Machine-learning estimates, not calculations

P4̄m2 InGaAs₂(100) [zincblende (110)] grown on Pnma SrHfO₃(001); ML-predicted r²SCAN+rVV10; work of separation: 1.3 J/m²